Machine-learning estimates, not calculations

| formula | method | remark | ideal work of separation [J/m^2] |
|---|---|---|---|
| orthorhombic YSi(010) grown on B2 SmRh(111) | surrogate r2SCAN+rVV10 | - | 2.79 |
| Al3Sc(111) on TaN-ended Ta2N(11−21) (ε-Fe2N structure) | surrogate r2SCAN+rVV10 | this method has passed no lab check, and failed one on pairs that react | 3.07 |
| tetragonal NbP(001) grown on skutterudite IrAs3(110) | surrogate r2SCAN+rVV10 | this method failed a lab check: work of separation | 3.4 |
| trigonal Ni2In3(0001) grown on orthorhombic Sr3As4(010) | surrogate r2SCAN+rVV10 | this method failed a lab check: work of separation | 1.17 |
| hexagonal close-packed Os(10-11) grown on hexagonal NbAu2(10-11) | surrogate r2SCAN+rVV10 | - | 4.86 |
| fcc Cu(111) grown on cubic SrMg(110) | surrogate r2SCAN+rVV10 | - | 2.13 |
| tetragonal NbP(103) grown on MgCu2-type YNi2(100) | surrogate r2SCAN+rVV10 | - | 3.28 |
| orthorhombic PdGe(011) grown on orthorhombic K2PtS2(011) | surrogate r2SCAN+rVV10 | this method failed a lab check: work of separation | 0.82 |
| rhombohedral MoB2(10-14) grown on ReO3-type UO3(110) | surrogate r2SCAN+rVV10 | this method failed a lab check: work of separation | 1.56 |
| Pnma Ni2Ge(101) on Fm-3m ScS(100) | surrogate r2SCAN+rVV10 | - | 1.89 |
| body-centered cubic Mo(110) grown on orthorhombic CoGe2(110) | surrogate r2SCAN+rVV10 | - | 4.23 |
| cubic Laves phase YRh2(111) grown on hexagonal MgB2(10-10) | surrogate r2SCAN+rVV10 | - | 3.7 |
| orthorhombic Nb2C(100) grown on corundum-type Cr2O3(01-12) | surrogate r2SCAN+rVV10 | this method failed a lab check: work of separation | 3.03 |
| P-3m1 MgCl2(0001) on Fm-3m LiCl(100) | surrogate r2SCAN+rVV10 | - | 0.17 |
| tetragonal Ba2Nb5O9(001) grown on trigonal Tm2O2S(01-11) | surrogate r2SCAN+rVV10 | this method failed a lab check: work of separation | 1.32 |
| Ag(111)/SnO2-terminated BaSnO3(001) (cubic perovskite structure) | surrogate r2SCAN+rVV10 | this method failed a lab check: a work of adhesion's change between two substrates | 1.2 |
| marcasite-type NiSb2(110) grown on cubic NiMnSb(110) | surrogate r2SCAN+rVV10 | - | 2 |
| Ti(0001)/MoO3(100) (molybdite structure) | surrogate r2SCAN+rVV10 | this method failed a lab check: a work of adhesion's change between two substrates | 4.89 |
| Pm-3n Nb3Au(100) on Cmcm NbB(010) | surrogate r2SCAN+rVV10 | - | 4.76 |
| orthorhombic V2B3(010) grown on C11b TaNi2(001) | surrogate r2SCAN+rVV10 | - | 5.05 |
| R-3m KLaTe2(10-14) on I-42d MgGeAs2(110) | surrogate r2SCAN+rVV10 | - | 0.46 |
| tetragonal ZrSiSe(001) grown on B1 NdS(100) | surrogate r2SCAN+rVV10 | - | 0.76 |
| rhombohedral Ni3C(01-12) grown on MgCu2-type YNi2(110) | surrogate r2SCAN+rVV10 | - | 3.99 |
| bct In(001) grown on tetragonal NbPd3(112) | surrogate r2SCAN+rVV10 | - | 2.55 |